Predictions of a model fitted to DFT for possibly hypothetical materials:

With ML-DFT (r2SCAN), we obtain for BaPd₂Mg (#166) a shear modulus of elasticity of 21.0 GPa.